Estimates, from a fitted model

# ML-estimated microhardness [GPa]; ML-estimated bulk modulus [gigapascals]; ML-estimated average atomic volume [Å³]
MnHf$_{2}$Te$_{2}$Se$_{4}$ = 1.81 40.2 25.4
Mg$_{1.94}$Sn$_{0.153}$In$_{1.377}$Ag$_{0.53}$ = 1.76 48.7 21.8
Zr$_{9}$CsN$_{6}$O$_{5}$ = 13.9 171 13.34
Y0.5O0.5B5.7 = 31.6 192 8.41
Gd2.99Nd0.01Sc1.994Cr0.006Ga3O12 = 11.7 162 12.66
Ga$_{6}$P = 3.59 59 20.3
Ir$_{2}$GaC = 7.9 256 12.57
Sm$_{3}$LaSi = 2.06 45.9 30.5
YRh$_{3}$C$_{0.4307}$Si$_{0.0133}$ = 5.6 191 15.21
Ge$_{12}$O = 5.5 64 21.3